Values estimated by a neural network for materials that may not exist:

Al2O3–La2O3–TiO2 glass (77.7 mol% Al2O3, 16.5 mol% La2O3, 5.8 mol% TiO2) by ML-r2SCAN+rVV10 (remark: a learned potential made the glass) → density 3.89 g/cm³
Ru (ruthenium metal) (No. 194), dilute Si impurity by ML-DFT (r2SCAN) → heat of solution from its element -0.48 eV
AgLaTe2 (P3m1), neutral Ag vacancy, Ag-rich by ML-r2SCAN+rVV10 → defect formation energy 0.57 eV
InGaAs (In content 12.5%)/InGaAs (In content 31.25%) heterostructure, (001) orientation, at the in-plane lattice constant of GaAs by ML-HSE06 + spin-orbit coupling (remark: this method failed a lab check) → electron barrier from the first layer into the second -0.15 eV
Na2Sc4Se6S (No. 1) by ML-r2SCAN+rVV10 → hole mass 0.65 m_e
BaZnAsH (No. 156) by ML-DFT (r2SCAN) → hole mass 0.53 m_e
Ca2Mn3Si (R-3m) by ML-DFT (r2SCAN) → energy of formation -0.15 eV/atom
Th2Sn4Se9O3 (No. 8), (22-1) face by ML-DFT (r2SCAN) → ionization energy 5.86 eV
TaC/AlN (000-1) interface by ML-r2SCAN with HSE06 band edges (remark: this method failed a lab check) → electron barrier 2.83 eV
AcCuSb2 (No. 139) by ML-DFT-PBEsol → phonon-limited resistivity at 300 K 28.4 μΩ cm
ordered Sn0.75Ge0.25O2 (No. 71), interstitial hydrogen atom by an ML model of the study of a defect (r2SCAN, against HSE06's band edges) (remark: further charges may be stable) → defect's formation energy in mid-gap, under the growth that favours it -0.49 eV
Bi(HSeO3)(SeO3) (No. 9), substitutional bromine on the oxygen site by ML-r2SCAN+rVV10 with HSE06 band edges (remark: further charges may be stable) → transition level above valence band (0/-1) 2.58 eV